Surrogate-model predictions

ML-predicted r2SCAN+rVV10 gives the tetragonal CuAu(001)/antiperovskite Ti₃InN(111) interface a work per unit area to separate the interface into two free surfaces of 3.42 J m-2.